Approximate values from a learned model for real and hypothetical materials:

compound; space group; system; functional; EA [eV]
Ni2O(111) surface; Fd-3m, No. 227; from the bulk band edges; ML-hybrid DFT (HSE06); 4.05
VBa2O4(010) surface; P21/m, No. 11; from the bulk band edges; ML-r2SCAN+rVV10; 1.77
HgCaP2O7(001) surface; P-1, No. 2; from the bulk band edges; ML-DFT (r2SCAN); 4.52
Sc2P3O8; P-1; (001) surface, from the bulk band edges; ML-hybrid DFT (HSE06); 3.01
MoO3(001) surface; P-1, No. 2; from the bulk band edges; ML-hybrid DFT (HSE06); 6.09
Hf3Cu2Na2S8(001) surface; C2/m, No. 12; from the bulk band edges; ML-hybrid DFT (HSE06); 3.10
Cd4Hf3Na2PO13(010) surface; P1, No. 1; from the bulk band edges; ML-hybrid DFT (HSE06); 3.29
W2Gd5O12(100) surface; C2/m, No. 12; from the bulk band edges; ML-DFT (r2SCAN); 1.50
InCd2LiS4(010) surface; Cm, No. 8; from the bulk band edges; ML-hybrid DFT (HSE06); 4.27
Be7HgTe8(110) surface; F-43m, No. 216; from the bulk band edges; ML-hybrid DFT (HSE06); 3.20
ZnHfN2; Pna21; (110) surface, from the bulk band edges; ML-hybrid DFT (HSE06); 1.68
Hf7Sr2O16(01-12) surface; R-3, No. 148; from the bulk band edges; ML-DFT (r2SCAN); 1.67